Surrogate-model predictions

Compound & Symmetry & System & Method & Remark & Result \\
\hline
α-germanium & - & copper-aluminum pair (Cu$_{i}$–Al$_{Ge}$) & estimated hybrid DFT (HSE06) & - & pair binding energy (Fermi level at the valence band maximum, energy cost of separating the pair) 0.42 eV \\
zinc-blende indium monophosphide & - & silicon-germanium pair (Si$_{In}$–Ge$_{In}$) & estimated hybrid DFT (HSE06) & - & pair binding energy (Ge$_{In}^{+1}$ + Si$_{In}^{+1}$ ⇌ (Ge$_{In}$–Si$_{In}$)$^{+2}$, energy cost of separating the pair) -0.34 eV \\
BN & F-43m & Li on B's site next to a vacancy of B & estimated hybrid DFT (HSE06) & - & pair binding energy (Li$_{B}^{-2}$ + v$_{B}^{-1}$ ⇌ (Li$_{B}$–v$_{B}$)$^{-3}$, energy cost of separating the pair) -0.34 eV \\
cubic gallium monophosphide & - & vacancy-scandium pair (v$_{P}$–Sc$_{Ga}$) & surrogate hybrid DFT (HSE06) & shallow levels aren't counted & trap level E$_{t}$ − E$_{v}$ (-1/-2) 1.89 eV \\
bixbyite indium sesquioxide & - & iron-titanium pair (Fe$_{i}$–Ti$_{In}$) & ML-estimated hybrid DFT (HSE06) & - & pair binding energy (Ti$_{In}^{+1}$ + Fe$_{i}^{+2}$ ⇌ (Ti$_{In}$–Fe$_{i}$)$^{+3}$, energy cost of separating the pair) -0.42 eV \\
m-hafnium dioxide & - & chromium-yttrium pair (Cr$_{i}$–Y$_{Hf}$) & estimated hybrid DFT (HSE06) & - & pair binding energy (neutral pair from neutral constituents, energy cost of separating the pair) 3.76 eV \\
B4 zinc monoxide & - & vacancy-iron pair (v$_{O}$–Fe$_{Zn}$) & ML-predicted hybrid DFT (HSE06) & shallow levels aren't counted & trap depth E$_{c}$ − E$_{t}$ (+3/+2) 2.08 eV \\
zinc-blende gallium monoarsenide & - & manganese-hafnium pair (Mn$_{Ga}$–Hf$_{Ga}$) & ML-hybrid DFT (HSE06) & - & pair binding energy (neutral pair from neutral constituents, energy cost of separating the pair) 1.4 eV \\
zircon-type hafnium(IV) silicate & - & lanthanum-boron pair (La$_{Si}$–B$_{Si}$) & estimated hybrid DFT (HSE06) & - & pair binding energy (B$_{Si}^{-1}$ + La$_{Si}^{-1}$ ⇌ (B$_{Si}$–La$_{Si}$)$^{-2}$, energy cost of separating the pair) 0.11 eV \\
β-carborundum & - & phosphorus-beryllium pair (P$_{Si}$–Be$_{C}$) & estimated hybrid DFT (HSE06) & - & pair binding energy (Be$_{C}^{-2}$ + P$_{Si}^{+1}$ ⇌ (Be$_{C}$–P$_{Si}$)$^{-1}$, energy cost of separating the pair) 1.97 eV \\
beta-gallia & C2/m, monoclinic & copper-calcium pair (Cu$_{i}$–Ca$_{Ga}$) & ML-hybrid DFT (HSE06) & - & pair binding energy (Ca$_{Ga}^{-1}$ + Cu$_{i}^{+1}$ ⇌ (Ca$_{Ga}$–Cu$_{i}$)$^{0}$, energy cost of separating the pair) 0.65 eV \\
GeO$_{2}$ (germanium oxide) & P4$_{2}$/mnm, tetragonal & manganese hopping between interstitial positions, rutile, net charge 0 & surrogate DFT (r2SCAN) & - & migration barrier 0.47 eV \\
ordered Hf$_{0.5}$Zr$_{0.5}$O$_{2}$ & Pc, monoclinic & yttrium-boron pair (Y$_{Zr}$–B$_{Zr}$), an ordered alloy & ML-predicted hybrid DFT (HSE06) & - & pair binding energy (B$_{Zr}^{+1}$ + Y$_{Zr}^{-1}$ ⇌ (B$_{Zr}$–Y$_{Zr}$)$^{0}$, energy cost of separating the pair) 1.14 eV \\
zinc-blende Si$_{0.5}$Ge$_{0.5}$ & - & tin-potassium pair (Sn$_{Ge}$–K$_{Ge}$), an ordered alloy & ML-hybrid DFT (HSE06) & shallow levels aren't counted & trap level E$_{t}$ − E$_{v}$ (-2/-3) 1.07 eV \\
monoclinic zirconium oxide & P2$_{1}$/c, monoclinic & nitrogen-aluminum pair (N$_{i}$–Al$_{Zr}$) & estimated hybrid DFT (HSE06) & - & pair binding energy (Fermi level in the middle of the gap, energy cost of separating the pair) 1.17 eV \\
α-quartz silicon(IV) oxide & P3$_{2}$21, trigonal & copper-gallium pair (Cu$_{i}$–Ga$_{O}$) & surrogate hybrid DFT (HSE06) & - & pair binding energy (Ga$_{O}^{-1}$ + Cu$_{i}^{-1}$ ⇌ (Ga$_{O}$–Cu$_{i}$)$^{-2}$, energy cost of separating the pair) 0.48 eV \\
Al (aluminium) & Fm$\bar{3}$m, cubic & vacancy-assisted diffusion of substitutional titanium on aluminum sites, fcc & surrogate DFT (r2SCAN) & - & migration barrier 1.4 eV \\
rutile SnO2 & P42/mnm & interstitial Cu next to interstitial Ni & surrogate hybrid DFT (HSE06) & - & pair binding energy (Cu$_{i}^{+2}$ + Ni$_{i}^{+2}$ ⇌ (Cu$_{i}$–Ni$_{i}$)$^{+4}$, energy cost of separating the pair) -1.25 eV \\
ZnSe (zinc monoselenide) & F$\bar{4}$3m, cubic & gold hopping between interstitial positions, zinc-blende, singly positive & estimated DFT (r2SCAN) & - & migration barrier 0.45 eV \\
rhombohedral lanthanum aluminum oxide & - & silicon-sodium pair (Si$_{Al}$–Na$_{Al}$) & surrogate hybrid DFT (HSE06) & - & pair binding energy (Na$_{Al}^{+2}$ + Si$_{Al}^{+1}$ ⇌ (Na$_{Al}$–Si$_{Al}$)$^{+3}$, energy cost of separating the pair) 0.06 eV \\
α-tin(II) oxide & P4/nmm, tetragonal & iron-magnesium pair (Fe$_{i}$–Mg$_{Sn}$) & ML-hybrid DFT (HSE06) & - & pair binding energy (Mg$_{Sn}^{-2}$ + Fe$_{i}^{+2}$ ⇌ (Mg$_{Sn}$–Fe$_{i}$)$^{0}$, energy cost of separating the pair) 1.75 eV \\
InGaAs2 & P-4m2 & Ni migration by the interstitial mechanism, ordered zinc-blende, charge +2 & ML-predicted DFT (r2SCAN) & - & migration barrier 0.42 eV \\
Si$_{2}$N$_{2}$O (disilicon dinitride oxide) & Cmc2$_{1}$, orthorhombic & chromium-silver pair (Cr$_{i}$–Ag$_{Si}$) & surrogate hybrid DFT (HSE06) & - & pair binding energy (neutral pair from neutral constituents, energy cost of separating the pair) 5.18 eV \\
sapphire (aluminium oxide) & - & phosphorus-magnesium pair (P$_{O}$–Mg$_{Al}$) & ML-estimated hybrid DFT (HSE06) & - & pair binding energy (Mg$_{Al}^{-1}$ + P$_{O}^{0}$ ⇌ (Mg$_{Al}$–P$_{O}$)$^{-1}$, energy cost of separating the pair) -0.04 eV \\